Estimates for ideal, clean interfaces

* Immm Sr<sub>2</sub>PdO<sub>3</sub>(101) on a R-3m BaGeF<sub>6</sub>(01-12) substrate: estimated r2SCAN+rVV10 W<sub>sep</sub> 0.66 J m-2
* Fm-3m Au(100) on a Pbcn Mo<sub>2</sub>C(111) substrate: estimated r2SCAN+rVV10 W<sub>sep</sub> 3.17 J m-2
* Cmce Ga(001) on Fm-3m ErSb(100): estimated r2SCAN+rVV10 W<sub>sep</sub> 1.1 J m-2
* Fm-3m Ca(100) on R-3m Ba3As2O8(01-12): estimated r2SCAN+rVV10 (remark: this method failed a lab check: work of separation) W<sub>sep</sub> 0.92 J m-2
* P6<sub>3</sub>/mmc Tl(10-11) on a P6<sub>3</sub>/mmc Ti(0001) substrate: estimated r2SCAN+rVV10 W<sub>sep</sub> 2.17 J m-2
* P63/mmc C(0001) on Im-3m Li(100): estimated r2SCAN+rVV10 W<sub>sep</sub> 0.8 J m-2
* Pm-3m HoHg(111) on P-3m1 CaCd2Sb2(0001): estimated r2SCAN+rVV10 (remark: this method failed a lab check: work of separation) W<sub>sep</sub> 1.74 J m-2
* P-3m1 TiTe<sub>2</sub>(0001) on a P6/mmm CoSn(10-10) substrate: estimated r2SCAN+rVV10 W<sub>sep</sub> 1.12 J m-2
* Fm-3m Rh(100) on Fd-3m Ge(100): estimated r2SCAN+rVV10 (remark: this method failed a lab check: work of separation) W<sub>sep</sub> 3.31 J m-2
* Pm-3m TiRe(110) on a Fm-3m PbS(110) substrate: estimated r2SCAN+rVV10 (remark: this method failed a lab check: work of separation) W<sub>sep</sub> 2.66 J m-2
* Fm-3m LiBr(100) on a Fm-3m HgF<sub>2</sub>(110) substrate: estimated r2SCAN+rVV10 W<sub>sep</sub> 0.98 J m-2
* Cmcm NbB(010) on a Pnma LaScO<sub>3</sub>(100) substrate: estimated r2SCAN+rVV10 (remark: this method failed a lab check: work of separation) W<sub>sep</sub> 2.44 J m-2
* P4/mmm TiAl(110) on I4/mmm SrGa4(101): estimated r2SCAN+rVV10 W<sub>sep</sub> 2.32 J m-2
* C2/m NbAs2(001) on Pbcn FeAl3Si2(110): estimated r2SCAN+rVV10 W<sub>sep</sub> 2.86 J m-2
* Pm-3n W(110) on an I-42d CuInSe<sub>2</sub>(110) substrate: estimated r2SCAN+rVV10 (remark: this method failed a lab check: work of separation) W<sub>sep</sub> 2.74 J m-2
* Fm-3m LaBi(100) on a P-3m1 TiTe<sub>2</sub>(0001) substrate: estimated r2SCAN+rVV10 W<sub>sep</sub> 0.67 J m-2
* P4/mbm YB<sub>4</sub>(001) on a R-3m Y<sub>2</sub>C(10-14) substrate: estimated r2SCAN+rVV10 W<sub>sep</sub> 4.53 J m-2
* CaWO<sub>4</sub>(112) (scheelite structure) covered by Ru(0001): estimated r2SCAN+rVV10 (remark: this method failed a lab check: a work of adhesion's change between two substrates) W<sub>sep</sub> 0.94 J m-2
* Pm-3m CoAl(110) on R-3m PdCoO2(0001): estimated r2SCAN+rVV10 W<sub>sep</sub> 5.06 J m-2
* P6<sub>3</sub>/mcm Ti<sub>5</sub>Si<sub>3</sub>(10-10) on a P4<sub>2</sub>/mnm IrO<sub>2</sub>(100) substrate: estimated r2SCAN+rVV10 W<sub>sep</sub> 5.82 J m-2
* Pnnm CuSe2(001) on Cmc21 Al4CO4(110): estimated r2SCAN+rVV10 (remark: this method failed a lab check: work of separation) W<sub>sep</sub> 0.51 J m-2
* Pm-3m TmIn<sub>3</sub>(110) on a R-3m RbSmO<sub>2</sub>(10-14) substrate: estimated r2SCAN+rVV10 (remark: this method failed a lab check: work of separation) W<sub>sep</sub> 0.89 J m-2
* GaN(10−10) (wurtzite structure) covered by Ca(111): estimated r2SCAN+rVV10 (remark: this method failed its lab check) W<sub>sep</sub> 2.03 J m-2
* Pm-3m BaZrO<sub>3</sub>(110) on a P2<sub>1</sub>3 FeSi(110) substrate: estimated r2SCAN+rVV10 W<sub>sep</sub> 1.89 J m-2